formula	space group	theory	real part of the dielectric function at 633 nm
orthorhombic Ag4AlCa	Cmmm	ML-DFT (r2SCAN)	-13.7
cubic MoV3	Fm-3m	ML-DFT (r2SCAN)	0.9
tetragonal MgSrUZnZr	I-4m2	ML-DFT (r2SCAN)	-3.7
orthorhombic PtRhRuY	Pmmm	ML-DFT (r2SCAN)	-12.9
tetragonal AuTaV	I-4c2	ML-DFT (r2SCAN)	3.4
Ca3Cu2Si14Ge4Pt6	Pmm2	ML-DFT (r2SCAN)	9.7
orthorhombic C5Y4	Pmc21	ML-DFT (r2SCAN)	3.6
hexagonal Mn3Ni2Th	P6/mmm	ML-DFT (r2SCAN)	-1.6
orthorhombic AsCa4OTe	Cmcm	ML-r2SCAN+rVV10	4.0
cubic FeMgRu2	Fm-3m	ML-DFT (r2SCAN)	-4.4
orthorhombic Hf2Ir3Pt3	Pmmm	ML-DFT (r2SCAN)	11.7
orthorhombic Fe4Mo5W15	C222	ML-DFT (r2SCAN)	1.6
La4TiN5	I4/mmm	ML-DFT (r2SCAN)	6.1
tetragonal BTmZr4	P4/mcc	ML-DFT (r2SCAN)	-3.3
rhombohedral FeNb3Pd8PtRh	R-3m	ML-DFT (r2SCAN)	2.8
rhombohedral Ag21CaIn3Mg2Zn15	R3m	ML-DFT (r2SCAN)	-18.4
YNb2	P-42m	ML-DFT (r2SCAN)	-3.4
monoclinic Au3Ba4Cu4Pd2Pt3	P21/m	ML-DFT (r2SCAN)	1.3
rhombohedral Ag2Mg5	R-3m	ML-DFT (r2SCAN)	-22.1
hexagonal Au6Ru7Sc4	P-6m2	ML-DFT (r2SCAN)	-4.2
tetragonal Nb3W5	P4/mmm	ML-DFT (r2SCAN)	-3.1
tetragonal CoLa2MgSr	P4/mmm	ML-DFT (r2SCAN)	-3.6
tetragonal Mn2Ta3	I4/mmm	ML-DFT (r2SCAN)	14.5
Y4PtAl3	P4/mmm	ML-DFT (r2SCAN)	-1.7
hexagonal Al2Co7U3	P63/mmc	ML-DFT (r2SCAN)	-2.4
orthorhombic In5Mn	Pmma	ML-DFT (r2SCAN)	-24.6
tetragonal GaPd5Y4	P4/mmm	ML-DFT (r2SCAN)	-6.1
triclinic B3Hf4MgSbSc2	P-1	ML-DFT (r2SCAN)	2.3
monoclinic Ga5MgNb2Zr	P2	ML-DFT (r2SCAN)	6.0
rhombohedral AlFe2Zn4	R-3m	ML-DFT (r2SCAN)	-0.2
tetragonal Ge2InRh5Y2	P4/mbm	ML-DFT (r2SCAN)	-0.2
rhombohedral Rh4Zr3	R-3	ML-DFT (r2SCAN)	2.4